# Output of a DFT surrogate (not calculations)

CaLa2HfO6 (space group R3) by ML-r2SCAN => largest longitudinal e 1.5 C/m²